Estimated by a model fitted to DFT

When Be on Zn's site next to P on Zn's site in zinc-blende ZnSe (space group F-43m) is calculated with surrogate HSE06 (remark: shallow levels aren't counted), the ε(−1/+1) − Ev is 1.79 eV.
When a complex of titanium substituting for lanthanum and strontium substituting for lanthanum in A-type La2O3 is calculated with surrogate HSE06 (remark: shallow levels aren't counted), the ε(−1/0) − Ev is 3.97 eV.
When As on O's site next to Zn on Al's site in alpha-Al2O3 (space group R-3c) is calculated with estimated HSE06, the binding energy Eb for (As_O–Zn_Al)^•••• formed from As_O^•••• + Zn_Al^× (isolated defects minus complex) is 3.14 eV.
When a complex of zinc substituting for gallium and lanthanum substituting for gallium in GaP is calculated with estimated HSE06, the binding energy Eb for (La_Ga–Zn_Ga)′ formed from La_Ga^× + Zn_Ga′ (isolated defects minus complex) is 0.06 eV.
We ran ML-HSE06 on a complex of the sodium interstitial and the copper interstitial in quartz (SiO2) (space group P3221) and found that its binding energy Eb for p-type limit, EF = Ev (isolated defects minus complex) is -1.44 eV.
When a complex of yttrium substituting for gallium and hafnium substituting for gallium in GaN is calculated with ML-estimated HSE06, the binding energy Eb for EF = Ev + Eg/2 (isolated defects minus complex) is 0.07 eV.
When Ga on Sn's site next to Li on Sn's site in rutile SnO2 (space group P42/mnm) is calculated with surrogate HSE06, the binding energy Eb for (Ga_Sn–Li_Sn)^× formed from Ga_Sn^× + Li_Sn^× (isolated defects minus complex) is 1.35 eV.
When a complex of substitutional palladium and substitutional nitrogen in Si is calculated with estimated HSE06, the binding energy Eb for p-type limit, EF = Ev (isolated defects minus complex) is 1.09 eV.
We ran ML-estimated HSE06 on a complex of phosphorus substituting for oxygen and sodium substituting for scandium in cubic Sc2O3 (space group Ia-3) (remark: shallow levels aren't counted) and found that its Ec − ε(−1/+1) is 2.6 eV.
We ran ML-predicted r2SCAN on vanadium hopping between interstitial positions in zinc-blende ZnS (space group F-43m) (+2 charge state) and found that its migration barrier is 1.26 eV.
When N migration by the interstitial mechanism in BeO (space group P63mc) (wurtzite, charge +1) is calculated with ML-estimated r2SCAN, the migration barrier is 2.06 eV.
We ran ML-estimated HSE06 on a complex of sulfur substituting for oxygen and boron substituting for lanthanum in rhombohedral perovskite LaAlO3 and found that its binding energy Eb for (B_La–S_O)′′′ formed from B_La′′′ + S_O^× (isolated defects minus complex) is 1.48 eV.
When migration of the Bi_C–V_C pair in 3C-SiC (space group F-43m) (+2 charge state) is calculated with ML-estimated r2SCAN, the migration barrier is 7.05 eV.
When a complex of hafnium substituting for molybdenum and iron substituting for molybdenum in 2H-MoS2 (space group P63/mmc) is calculated with ML-estimated HSE06 (remark: shallow levels aren't counted), the ε(−1/0) − Ev is 0.18 eV.
When Hf migration by the interstitial mechanism in Y2O3 (space group Ia-3) (bixbyite, charge +4) is calculated with surrogate r2SCAN, the migration barrier is 2.04 eV.
When a complex of the potassium interstitial and sulfur substituting for oxygen in monoclinic HfO2 is calculated with ML-estimated HSE06 (remark: shallow levels aren't counted), the ε(−1/0) − Ev is 5.37 eV.